Machine-learning estimates, not calculations

Rh (100) grown on Y<sub>2</sub>MoO<sub>6</sub> (010)
functional: ML-r2SCAN+rVV10
remark: this method failed a lab check: work of separation
W<sub>sep</sub>: 1.7 J/m^2

CoGa<sub>3</sub> (001) grown on LuS (100)
functional: ML-r2SCAN+rVV10
W<sub>sep</sub>: 2 J/m^2